Estimated by a model fitted to DFT

{"formula": "Fd-3m Ag2MoO4 (110)/Fm-3m Rb2O (110)", "xc": "ML-predicted r2SCAN+rVV10", "work per unit area to separate the interface into two free surfaces [J/m²]": 1.28}
{"formula": "Fd-3m SrPd2 (111)/Fm-3m Na2Se (111)", "xc": "ML-predicted r2SCAN+rVV10", "remark": "this method failed a lab check: work of separation", "work per unit area to separate the interface into two free surfaces [J/m²]": 0.79}
{"formula": "Pnma BaCeO3 (010)/I4/mmm Ba3In2O6 (001)", "xc": "ML-predicted r2SCAN+rVV10", "work per unit area to separate the interface into two free surfaces [J/m²]": 2.04}
{"formula": "P63/mcm Y5Ge3 (0001)/Pnma Ni2Si (101)", "xc": "ML-predicted r2SCAN+rVV10", "work per unit area to separate the interface into two free surfaces [J/m²]": 2.98}
{"formula": "Pm-3m ThTe (110)/Fm-3m YB12 (111)", "xc": "ML-predicted r2SCAN+rVV10", "work per unit area to separate the interface into two free surfaces [J/m²]": 3.51}
{"formula": "Cmcm Ca3VN3 (100)/I4/mmm Ca4Sb2O (001)", "xc": "ML-predicted r2SCAN+rVV10", "work per unit area to separate the interface into two free surfaces [J/m²]": 0.87}
{"formula": "Pnnm RuP2 (010)/Fdd2 Sr3As4 (010)", "xc": "ML-predicted r2SCAN+rVV10", "work per unit area to separate the interface into two free surfaces [J/m²]": 1.02}
{"formula": "P63/mcm Nb5N6 (0001)/Pm-3m PrHg (111)", "xc": "ML-predicted r2SCAN+rVV10", "work per unit area to separate the interface into two free surfaces [J/m²]": 3.06}